Surrogate-model predictions

Q: What does ML-predicted r2SCAN+rVV10 give for cubic CoAl(110) with an orthorhombic ScGe2(021) overlayer?
A: The interfacial work of separation is 2.8 J/m2.